Within ML-r2SCAN meta-GGA, Co₅Rh₂Pt (I4/mmm, #139) is found to have an elastic stiffness constant C11 of 324 GPa. Sr₃Ge₄Bi₂Se₇O₇ (P321, #150) was studied in ML-DFT (PBEsol), where its mean atomic volume equals 21.1 Å³ per atom.